# Neural-network predictions for real and hypothetical materials (not calculations)

interface between Ir3Ru and HfO2 by ML-DFT (r2SCAN) (remark: a learned potential made the glass) → work of separation with slabs frozen at the interface geometry 1.97 J/m²
interface between crystalline Pt and SiO2 by ML-DFT (r2SCAN) (remark: a learned potential made the glass) → work of separation with slabs frozen at the interface geometry 0.39 J/m²